Machine-learning estimates, not calculations

Nb substituting for In in the first coordination shell of Na at an interstitial site in InGaZnO4 (space group P2/m) (an ordered alloy) was studied in surrogate HSE06, where its E_B (neutral) equals -0.55 eV. Within surrogate HSE06, N on the O site next to a H atom at an interstitial site in rutile SnO2 is found to have a Fermi-level-dependent binding energy at mid-gap of 0.5 eV.